Predictions of a model fitted to DFT for known or invented materials (not calculations)

Within ML-r2SCAN+rVV10, RbKO5 (Cm) is found to have a ΔH_f of -0.8 eV atom⁻¹.
Within ML-r2SCAN+rVV10 with HSE06 band edges, cubic HfO2 (111)/BP (111)B, fit 2 is found to have a valence-band offset (HfO2 minus BP) of -3.2 eV.
Within ML-r²SCAN, crystalline WZnN2/ZrO2, with 7 O/nm² at the interface (remark: a learned potential made the glass; this method failed a lab check) is found to have a metal gate effective work function of 4.9 eV.
Within ML-HSE06+SOC, the junction between SiGe (Ge content 31.25%) and SiGe (Ge content 37.5%) (substrate: Si0.65625Ge0.34375(001)) (remark: this method failed a lab check) is found to have a conduction-band offset (Si0.625Ge0.375 minus Si0.6875Ge0.3125) of 0.1 eV.